Properties predicted by machine learning for real and hypothetical materials.

ML-DFT-r2SCAN gives Al2B2C3Tc2(01-12) surface in P-3m1 a surface energy of 2.19 J/m2. ML-r2SCAN+rVV10 gives Fe(110) on top of BaO(001) (remark: this method failed a lab check) a work of separation of 1.09 J/m². ML-DFT-HSE06 gives F on O's site in LiC2O2 in C2/m (remark: further charges may be stable) a transition level above valence band (+1/0) of 1.82 eV. an ML model of a dielectric-dependent hybrid + spin-orbit coupling gives the AgTaxNb1−xO3 (x = 0.75)–CaTixGe1−xO3 (x = 0.75) heterointerface, coherently strained to (001)-oriented BaTiO3 (remark: this method failed a lab check) a hole barrier from the first layer into the second of 0.58 eV. ML-r2SCAN+rVV10 gives cubic CuCl(110) on top of TiO2(101) (P42/mnm) (remark: this method failed a lab check) a work of separation of 0.57 J/m². ML-r2SCAN+rVV10 gives AsCsGeS4 in P21 a shear modulus of 8.4 GPa. ML-r2SCAN+U predicts that DyLuCu2O4 in R-3m (at 300 K) has an isotopically pure lattice thermal conductivity of 12.8 W/(m K). ML-DFT-r2SCAN predicts that AlHf4O2 in P63/mmc has a predicted band gap of 0.00 eV. ML-r2SCAN+rVV10 gives CaSr5Te6 in Cc a mean lattice thermal conductivity with one isotope of each element at 300 K by the Boltzmann equation in r2SCAN of 5.0 W/(m K). ML-HSE06 + spin-orbit coupling gives Si0.78125Ge0.21875/Si0.125Ge0.875 on Si0.5Ge0.5(001) (remark: this method failed a lab check) a hole barrier from the first layer into the second of -0.56 eV. ML-r2SCAN with HSE06's shift predicts that non-crystalline Te-Nb-Se (9 at.% Nb and 3 at.% Se, balance Te) (remark: a learned potential made the glass; this method failed a lab check) has a predicted Tauc gap of 0.57 eV. ML-DFT-r2SCAN gives Al2O6RhY in R32 a mean lattice thermal conductivity with one isotope of each element at 300 K by the Boltzmann equation in r2SCAN of 7.1 W/(m K). ML-DFT-r2SCAN gives a crystalline Ru3Ir electrode on a-HfO2 (remark: a learned potential made the glass; this method failed a lab check) an effective work function of 4.68 eV. ML-r2SCAN+U gives BFe2O6Rh(010) surface in Pna21 an ionization energy of 6.32 eV. ML-DFT-r2SCAN gives La2Rh3C2 in R-3 a bulk modulus of 132 GPa. ML-r2SCAN+rVV10 predicts that amorphous Sn78Zn12Sb10 oxide (remark: a learned potential made the glass) has a formation energy of -1.71 eV/atom.